Q: What does ML-r2SCAN+U and HSE06 give for Mn(SO2)2(SbF6)2 (Fdd2, No. 43)?
A: The largest thickness coupling k2 is 3.8 %.